ML estimates for real and hypothetical materials (not first-principles results):

Hg7ZnTe8 (space group F-43m), lithium atom occupying a zinc lattice site (Li_{Zn}), defect formation energy minimized over growth conditions / ML-r²SCAN+rVV10 with HSE06 band edges (remark: further charges may be stable) / formation energy (EF = Eg/2) 0.21 eV
AlAsSb (Sb content 25%)/CdMgS (Cd content 43.75%) interface on a (110) In0.962Ga0.038P substrate / ML-HSE06+SOC (remark: this method failed a lab check) / valence band discontinuity ΔEv (positive if higher in AlAs0.75Sb0.25) 1.95 eV
BaSc2(SeO3)4 (space group P-1) / ML-DFT (r2SCAN) / static k value 11.9
Ge (111) with a PtSn4 overlayer / ML-DFT (r2SCAN) / specific interface energy γi 0.56 J/m2
MoPd6Pt2 (space group C2/m) / ML-DFT (r2SCAN) / estimated VBM–CBM gap 0.00 eV
R-3m Ba3V2O8(0001) on P-3m1 BaMg2Sb2(0001) / ML-r²SCAN+rVV10 with HSE06 band edges / valence band discontinuity ΔEv (positive if higher in Ba3V2O8) -4.13 eV
CuTi on a-ZrO2 / ML-DFT (r2SCAN) (remark: a learned potential made the glass; this method failed a lab check) / EWF 3.82 eV
ScIrGa(10-11) surface (space group P-62m) / ML-DFT (r2SCAN) / work function 3.76 eV
enargite (Cu3AsS4), copper diffusion via vacancies, ion charge: 1, path: the easiest / ML-r²SCAN on a learned potential's paths / Em 0.83 eV
Fm-3m NaCl(100) on P4mm BaTiO3(100) / ML-r²SCAN+rVV10 with HSE06 band edges / valence band discontinuity ΔEv (positive if higher in NaCl) -0.14 eV
orthorhombic Co2Si (001)/orthorhombic MgGeN2 (100) interface / ML-r²SCAN+rVV10 (remark: this method failed a lab check) / W_sep 2.48 J/m2
Ca3MgAg4 (space group P4/mmm) / ML-DFT (r2SCAN) / plasma energy 5.84 eV
ScFeGeSb4O15 (space group P-1) / ML-DFT (r2SCAN) / electronic contribution to the dielectric constant 4.59
WSi2 on Ge(111) / ML-r²SCAN with HSE06 band edges (remark: this method failed a lab check) / n-type Schottky barrier height 0.69 eV
Ag host with In solute at T = 900 K / ML-DFT (r2SCAN) / free energy change per solute atom on segregation from the bulk to grain boundaries -0.11 eV
film of orthorhombic FeAl6 (001) on perovskite LaLuO3 (100) / ML-r²SCAN+rVV10 with HSE06 band edges (remark: this method failed a lab check) / n-type Schottky barrier height 2.22 eV